Approximate values from a learned model.

We ran ML-r²SCAN on Cr4AuS8 in F-43m, #216 and found that its plasma frequency is 1.8 eV.
We ran ML-r²SCAN on ordered Zr2.5Ti0.5Ge2 in Cmmm, #65 and found that its plasma frequency is 2.6 eV.
We ran ML-r²SCAN on PdAu6Y in P4/mmm, #123 and found that its plasma frequency is 5.1 eV.
When RbAs2IrPd3 in R-3m, #166 is calculated with ML-r²SCAN, the plasma frequency is 3.7 eV.
We ran ML-r²SCAN on Sn5Zn5MgLa4P in C222, #21 and found that its plasma frequency is 2.7 eV.
We ran ML-r²SCAN on Ca3In2Ga9 in P-3 and found that its plasma frequency is 4.5 eV.
When Al5Ag3Sr2 in Ibam, #72 is calculated with ML-r²SCAN, the plasma frequency is 4.3 eV.
When Se8GaAg2 in C2/m, #12 is calculated with ML-r²SCAN, the plasma frequency is 2.2 eV.
When Rh2Mg5La in Immm, #71 is calculated with ML-r²SCAN, the plasma frequency is 4.4 eV.
When Pt4Sn12Fe8Ga3LaBa2 in P4mm, #99 is calculated with ML-r²SCAN, the plasma frequency is 2.5 eV.
When Lu4As3Se5 in R3, #146 is calculated with ML-r²SCAN, the plasma frequency is 2.5 eV.
When Ga2Cu3Pd3 in P-4m2, #115 is calculated with ML-r²SCAN, the plasma frequency is 5.9 eV.
We ran ML-r²SCAN on Ca2Pt2AuGe3 in I-43m and found that its plasma frequency is 3.8 eV.
When Au4IrSn in C2/c is calculated with ML-r²SCAN, the plasma frequency is 4.5 eV.
When Ni9As4Pt6Rh in P-42m, #111 is calculated with ML-r²SCAN, the plasma frequency is 3.3 eV.
When Pt8Cr in I4/mmm, #139 is calculated with ML-r²SCAN, the plasma frequency is 6.1 eV.